Estimated by a model fitted to DFT

{"compound": "ZrO2", "space_group": "P21/c", "system": "mobile interstitial Te in the 0 charge state, monoclinic", "method": "surrogate r2SCAN", "rate-limiting migration barrier [eV]": 2}
{"compound": "ferroelectric orthorhombic HfO2", "system": "nearest-neighbor pair of interstitial lithium and a Zr_Hf substitution", "method": "estimated HSE06", "remark": "shallow levels aren't counted", "ε(-1/-2) − E_V [eV]": 5.67}